Approximate values from a learned model (not first-principles results)

Task: estimate the ML-r2SCAN+rVV10 with HSE06 band edges result for monolayer GaTe on W(110) (remark: this method failed a lab check).
Answer: Schottky barrier to the conduction band 0.71 eV

Task: estimate the ML-r2SCAN+rVV10 with HSE06 band edges result for the WSi2(110)/monolayer Sb2Te3 contact (remark: this method failed a lab check).
Answer: Schottky barrier to the conduction band -0.22 eV

Q: What does ML-r2SCAN+rVV10 with HSE06 band edges give for the Al(111)/monolayer MoSSe (S side down) contact (remark: this method failed a lab check)?
A: The Schottky barrier to the conduction band is 0.28 eV.

Q: What does ML-r2SCAN+rVV10 with HSE06 band edges give for the HfN(100)/monolayer InSe contact (remark: this method failed a lab check)?
A: The Schottky barrier to the conduction band is 0.43 eV.

Q: What does ML-r2SCAN+rVV10 with HSE06 band edges give for monolayer SnSe on Ni(100) (remark: this method failed a lab check)?
A: The Schottky barrier to the conduction band is 0.52 eV.

Q: What does ML-r2SCAN+rVV10 with HSE06 band edges give for the Pd(111)/monolayer h-BN contact (remark: this method failed a lab check)?
A: The Schottky barrier to the conduction band is 3.26 eV.

Q: What does ML-r2SCAN+rVV10 with HSE06 band edges give for the NiSi2(110)/monolayer Bi2Se3 contact (remark: this method failed a lab check)?
A: The Schottky barrier to the conduction band is -0.69 eV.

Task: estimate the ML-r2SCAN+rVV10 with HSE06 band edges result for the In(101)/monolayer WSi2N4 contact (remark: this method failed a lab check).
Answer: Schottky barrier to the conduction band 0.76 eV

Q: What does ML-r2SCAN+rVV10 with HSE06 band edges give for monolayer TiS3 on Ti3C2Cl2 (remark: this method failed a lab check)?
A: The Schottky barrier to the conduction band is 0.30 eV.

Task: estimate the ML-r2SCAN+rVV10 with HSE06 band edges result for the Ti2CCl2/monolayer TiS3 contact (remark: this method failed a lab check).
Answer: Schottky barrier to the conduction band 0.33 eV

Q: What does ML-r2SCAN+rVV10 with HSE06 band edges give for the 1T-TaS2/monolayer MoSe2 contact (remark: this method failed a lab check)?
A: The Schottky barrier to the conduction band is 1.27 eV.

Task: estimate the ML-r2SCAN+rVV10 with HSE06 band edges result for monolayer PtTe2 on Pt(100) (remark: this method failed a lab check).
Answer: Schottky barrier to the conduction band 1.00 eV

Task: estimate the ML-r2SCAN+rVV10 with HSE06 band edges result for the Ag(100)/monolayer antimonene contact (remark: this method failed a lab check).
Answer: Schottky barrier to the conduction band 0.64 eV

Task: estimate the ML-r2SCAN+rVV10 with HSE06 band edges result for the Os(0001)/monolayer phosphorene contact (remark: this method failed a lab check).
Answer: Schottky barrier to the conduction band 0.45 eV

Task: estimate the ML-r2SCAN+rVV10 with HSE06 band edges result for the Ru(0001)/monolayer MoSSe (S side down) contact (remark: this method failed a lab check).
Answer: Schottky barrier to the conduction band 0.64 eV

Q: What does ML-r2SCAN+rVV10 with HSE06 band edges give for the Ni(111)/monolayer WSe2 contact (remark: this method failed a lab check)?
A: The Schottky barrier to the conduction band is 0.83 eV.